Estimates for ideal, clean interfaces

{"formula": "Ni3Se2(01-12) (R32)/CuInSe2(101) (I-42d)", "xc": "ML-estimated r2SCAN+rVV10", "remark": "this method failed a lab check: work of separation", "work of separation W_sep [J/m²]": 0.46}
{"formula": "AlSb(110) (F-43m)/PbTi3O7(100) (P21/m)", "xc": "ML-estimated r2SCAN+rVV10", "work of separation W_sep [J/m²]": 0.72}